Surrogate-model predictions

PtCoO2(01-12)/Ti2C(110) junction by estimated r2SCAN+rVV10 -> work of separation per unit area 3.79 J/m^2
YRh2(100)/RbF(100) junction by estimated r2SCAN+rVV10 (remark: this method failed a lab check: work of separation) -> work of separation per unit area 0.8 J/m^2
R-3m Pt3Te4(0001) on Fm-3m ThO2(111) by estimated r2SCAN+rVV10 (remark: this method failed a lab check: work of separation) -> work of separation per unit area 0.69 J/m^2
La(111) on a Ni2Si(101) substrate by estimated r2SCAN+rVV10 (remark: this method has passed no lab check, and failed one on pairs that react) -> interface separation energy 3.22 J/m^2
Gd3BiO3(100)/WSe2(0001) junction by estimated r2SCAN+rVV10 -> work of separation per unit area 0.34 J/m^2
AuZn(110)/NaI(100) junction by estimated r2SCAN+rVV10 (remark: this method failed a lab check: work of separation) -> work of separation per unit area 0.41 J/m^2
Rh(001) on a LaAlO3(10−14) substrate by estimated r2SCAN+rVV10 (remark: this method failed a lab check: a work of adhesion's change between two substrates) -> interface separation energy 1.71 J/m^2
Rb2TeCl6(100)/Cs2PbCl6(100) junction by estimated r2SCAN+rVV10 -> work of separation per unit area 0.45 J/m^2
VNi3(101)/DyH2(111) junction by estimated r2SCAN+rVV10 -> work of separation per unit area 3.14 J/m^2
Ba2PCl(0001)/BaCu2S2(001) junction by estimated r2SCAN+rVV10 -> work of separation per unit area 0.63 J/m^2
Ti3InN(111)/Hf3Si2(111) junction by estimated r2SCAN+rVV10 -> work of separation per unit area 3.63 J/m^2
P6/mmm YSi2(10-10) on R32 Ni3S2(01-12) by estimated r2SCAN+rVV10 -> work of separation per unit area 2.58 J/m^2
Ce(001) on ZrN(001) (rock salt structure) by estimated r2SCAN+rVV10 (remark: this method has passed no lab check, and failed one on pairs that react) -> interface separation energy 2.47 J/m^2
Au(100)/CdSnP2(110) junction by estimated r2SCAN+rVV10 (remark: this method failed a lab check: work of separation) -> work of separation per unit area 1.58 J/m^2
LaS(100)/YB6(111) junction by estimated r2SCAN+rVV10 -> work of separation per unit area 1.14 J/m^2
Cu6Sn5(100)/SrMg(110) junction by estimated r2SCAN+rVV10 -> work of separation per unit area 1.77 J/m^2
TbZn(100)/PtCoO2(01-12) junction by estimated r2SCAN+rVV10 -> work of separation per unit area 3.91 J/m^2
Ta(110)/Hf5Si3(0001) junction by estimated r2SCAN+rVV10 -> work of separation per unit area 4.19 J/m^2
V(110)/Ni3Ge(100) junction by estimated r2SCAN+rVV10 -> work of separation per unit area 6.29 J/m^2
Ti2GaN(10-10)/YPt2(110) junction by estimated r2SCAN+rVV10 -> work of separation per unit area 2.11 J/m^2
Pm-3m ScRh3(100) on F-43m ZrCoBi(100) by estimated r2SCAN+rVV10 (remark: this method failed a lab check: work of separation) -> work of separation per unit area 3.72 J/m^2
Pm-3m Sc3InN(110) on Imma BaAg2(112) by estimated r2SCAN+rVV10 -> work of separation per unit area 1.6 J/m^2
Fm-3m VN(100) on Cmcm SrSn(111) by estimated r2SCAN+rVV10 -> work of separation per unit area 0.96 J/m^2
Nb3Si2(110)/NaCl(110) junction by estimated r2SCAN+rVV10 (remark: this method failed a lab check: work of separation) -> work of separation per unit area 0.72 J/m^2
CoAl(110) on a TiO2-terminated BaTiO3(001) substrate by estimated r2SCAN+rVV10 (remark: this method failed a lab check: a work of adhesion's change between two substrates) -> interface separation energy 1.84 J/m^2
Ba3SnO(111)/TaS2(0001) junction by estimated r2SCAN+rVV10 -> work of separation per unit area 1.86 J/m^2
P21/m TiS3(10-1) on Fm-3m K2Te(110) by estimated r2SCAN+rVV10 -> work of separation per unit area 0.38 J/m^2
AgCl(100)/ScAuSn(110) junction by estimated r2SCAN+rVV10 -> work of separation per unit area 1.35 J/m^2
Be(0001)/Mo2B(101) junction by estimated r2SCAN+rVV10 -> work of separation per unit area 4.42 J/m^2
SrPd2(111)/SrNiF6(11-20) junction by estimated r2SCAN+rVV10 (remark: this method failed a lab check: work of separation) -> work of separation per unit area 3.29 J/m^2
TaS3(10-1)/BeSe(110) junction by estimated r2SCAN+rVV10 (remark: this method failed a lab check: work of separation) -> work of separation per unit area 0.18 J/m^2
Cu(110)/YbHg(110) junction by estimated r2SCAN+rVV10 -> work of separation per unit area 2.73 J/m^2